| formula | symmetry | case | theory | tunnelling percent of conductivity |
|---|---|---|---|---|
| CaGd2Mg2Si3O12 | I41/acd | 300 K | ML-r2SCAN | 18.3 |
| Mg2Mn3O8 | C2/m | 300 K | ML-r2SCAN+U | 1.7 |
| Na6SeS5 | P321 | at 300 K | ML-r2SCAN+rVV10 | 27.8 |
| Mg3Zn2CdPd3Se12 | I-42d | 300 K | ML-r2SCAN | 6.0 |
| Ra3V4InSbS13 | P21212 | 300 K | ML-r2SCAN+rVV10 | 19.2 |
| La2TiO5 | Cmc21 | 300 K | ML-r2SCAN | 25.1 |
| SrTiTeO6 | P21/c | at 300 K | ML-r2SCAN | 7.8 |
| LiErO2 | R-3m | 300 K | ML-r2SCAN | 8.8 |